Machine-learning estimates, not calculations

{"formula": "Li2O(111)/Na2HgO2(110) stack", "xc": "ML-r²SCAN+rVV10", "work of separation [J m⁻²]": 0.45}